Machine-learning estimates, not calculations

Task: estimate the ML-predicted HSE06 result for Li on Ga's site next to interstitial Li in zinc-blende GaAs (F-43m).
Answer: binding energy Eb (n-type limit, EF = Ec, energy released on pairing) 0.97 eV

Q: What does ML-estimated HSE06 give for the silver–arsenic complex (Ag_{Al}–As_{N}) in AlN?
A: The binding energy Eb (Ag_{Al} (q = 0) + As_{N} (q = +1) ⇌ (Ag_{Al}–As_{N}) (q = +1), energy released on pairing) is 2.57 eV.

Task: estimate the ML-estimated HSE06 result for the zirconium–vacancy complex (Zr_{Sn}–Vac_{O}) in alpha-SnO (P4/nmm).
Answer: binding energy Eb (Zr_{Sn} (q = 0) + Vac_{O} (q = 0) ⇌ (Zr_{Sn}–Vac_{O}) (q = 0), energy released on pairing) -0.11 eV

Q: What does ML-HSE06 give for interstitial Co next to interstitial Mn in α-Al2O3 (R-3c)?
A: The binding energy Eb (Co_{i} (q = +2) + Mn_{i} (q = +3) ⇌ (Co_{i}–Mn_{i}) (q = +5), energy released on pairing) is -1.64 eV.

Q: What does surrogate HSE06 give for a nitrogen divacancy (Vac_{N}–Vac_{N}) in GaN?
A: The binding energy Eb (p-type limit, EF = Ev, energy released on pairing) is -1.73 eV.

Q: What does estimated HSE06 give for the cadmium–nickel complex (Cd_{Hf}–Ni_{i}) in monoclinic HfO2 (P2_1/c)?
A: The binding energy Eb (Cd_{Hf} (q = -2) + Ni_{i} (q = +1) ⇌ (Cd_{Hf}–Ni_{i}) (q = -1), energy released on pairing) is 1.13 eV.

Task: estimate the ML-estimated HSE06 result for the aluminum–indium complex (Al_{Si}–In_{Si}) in zincblende SiGe (ordered mixed crystal).
Answer: binding energy Eb (n-type limit, EF = Ec, energy released on pairing) -0.3 eV

Task: estimate the ML-predicted HSE06 result for the iron–manganese complex (Fe_{i}–Mn_{i}) in Si.
Answer: binding energy Eb (neutral defects, energy released on pairing) 0.57 eV